Machine-learning estimates, not calculations

| Compound | Method | Remark | Ideal work of separation [J/m^2] |
|---|---|---|---|
| TaN (11-20) [P-6m2]/YScO3 (001) [Pnma] | ML-predicted r2SCAN+rVV10 | this method failed a lab check: work of separation | 1.94 |
| Cu (110) [Fm-3m]/Cs2SnCl6 (110) [Fm-3m] | ML-predicted r2SCAN+rVV10 | this method failed a lab check: work of separation | 0.81 |
| ZnS (100) [F-43m]/CuBSe2 (101) [I-42d] | ML-predicted r2SCAN+rVV10 | - | 1.08 |
| Im-3m Na(110) on P-6m2 ZrTe(10-11) | ML-predicted r2SCAN+rVV10 | - | 0.82 |
| SrTiO3 (100) [Pm-3m]/KNbO3 (100) [Amm2] | ML-predicted r2SCAN+rVV10 | - | 1.08 |
| TiGe2 (001) [Fddd]/Ti6O (0001) [P-31c] | ML-predicted r2SCAN+rVV10 | - | 4.38 |
| Pa (110) [I4/mmm]/Ni3B (010) [Pnma] | ML-predicted r2SCAN+rVV10 | - | 5.4 |
| PtSi (101) [Pnma]/MgPd (110) [Pm-3m] | ML-predicted r2SCAN+rVV10 | - | 2.58 |
| TiSi2 (010) [Fddd]/CuGaS2 (101) [I-42d] | ML-predicted r2SCAN+rVV10 | this method failed a lab check: work of separation | 1.44 |
| P-62m Pd2Si(0001) on Pnma Pd3B(010) | ML-predicted r2SCAN+rVV10 | - | 3.04 |
| LaS (100) [Fm-3m]/SrHfO3 (010) [Pnma] | ML-predicted r2SCAN+rVV10 | this method failed a lab check: work of separation | 1.82 |
| Pd7Se2 (001) [P21/c]/Ta3N5 (001) [Cmcm] | ML-predicted r2SCAN+rVV10 | this method failed a lab check: work of separation | 1.95 |
| Pa-3 PdSb2(110) on Pnma GdAlO3(100) | ML-predicted r2SCAN+rVV10 | this method failed a lab check: work of separation | 0.87 |
| HfIr3 (110) [Pm-3m]/Ti2N (111) [P42/mnm] | ML-predicted r2SCAN+rVV10 | - | 5.79 |
| C2/m TaSb2(20-1) on Pnma IrSi(011) | ML-predicted r2SCAN+rVV10 | - | 1.75 |
| TbZn (100) [Pm-3m]/Co2MnAl (110) [Fm-3m] | ML-predicted r2SCAN+rVV10 | - | 3.32 |